Machine-learning estimates (not simulated directly).

| Formula | Symmetry | Case | Method | Ionisation energy [eV] |
|---|---|---|---|---|
| monoclinic ordered Hf₀.₂₅Zr₀.₇₅O₂ | Cm | (0 1 0) facet | ML-r2SCAN+rVV10 | 6.4 |
| orthorhombic B₂S₃ | Imm2 | (1 0 0) facet | ML-DFT-r2SCAN | 6.2 |